PtSi2 [Pnnm], (001) surface | ML-RPBE | electron work function: 4.5 eV
tetragonal SrCo2GeAs(103) surface [I4mm, tetragonal] | ML-r2SCAN | electron work function: 3.7 eV
cubic Rh2GaGe3(211) surface [Pn-3m, cubic] | ML-r2SCAN | electron work function: 4.6 eV
tetragonal Ti16CrAl15(001) surface [P4/mmm, tetragonal] | ML-r2SCAN | electron work function: 4.2 eV